- hexagonal Ti2Zr3Sb3 in P6_3/mcm, (0001)-oriented surface: ML-r²SCAN work function 3.4 eV
- CaZrS3 in P21: ML-r²SCAN high-frequency dielectric constant ε_∞ (r2SCAN) 7.4
- film of Os(0001) on TiO2-ended SrTiO3(001): ML-r²SCAN+rVV10 with HSE06 band edges E_c − E_F at the interface 0.4 eV
- CsBr in I41/amd, Zn on Br's site: ML-HSE (remark: further charges may be stable) (−/0) level relative to the valence band maximum 4.1 eV